Approximate values: calculated results with some random noise added.

[approximate r2SCAN] The lowest site segregation energy ΔE_seg for silver containing dissolved tellurium at 800 kelvin is about -0.49 eV.
We consider iridium containing dissolved manganese at 850 kelvin, for which the approximate r2SCAN lowest site segregation energy ΔE_seg is about -0.44 eV.
Approximate r2SCAN puts the lowest site segregation energy ΔE_seg for rhodium containing dissolved chlorine at 650 kelvin at about -1.75 eV.
In approximate r2SCAN, the lowest site segregation energy ΔE_seg associated with palladium containing dissolved rhenium at 450 kelvin is about -0.84 eV.
Estimated lowest site segregation energy ΔE_seg for tantalum containing dissolved niobium at 900 kelvin (approximate r2SCAN): about -0.11 eV.
With approximate r2SCAN, the lowest site segregation energy ΔE_seg for aluminum containing dissolved calcium at 550 kelvin is about -1.34 eV.
Entry for Au in Ni at 400 K: approximate r2SCAN lowest site segregation energy ΔE_seg = about -0.95 eV.
We consider gold containing dissolved zirconium at 450 kelvin, for which the approximate r2SCAN lowest site segregation energy ΔE_seg is -0.3 eV.
When Mo in Ir at 600 K is treated with approximate r2SCAN, the lowest site segregation energy ΔE_seg is 0.0 eV.
The approximate r2SCAN number for the lowest site segregation energy ΔE_seg of copper containing dissolved osmium at 550 kelvin is 0.0 eV.
When cobalt containing dissolved zinc at 550 kelvin is treated with approximate r2SCAN, the lowest site segregation energy ΔE_seg is about -0.66 eV.
